Estimated by a model fitted to DFT

{"formula": "SrGa₄(103) [I4/mmm] on a TiO₂(101) [P4₂/mnm] substrate", "xc": "ML-estimated r²SCAN+rVV10", "remark": "this method failed a lab check: work of separation", "work per unit area to separate the interface into two free surfaces [J m⁻²]": 0.96}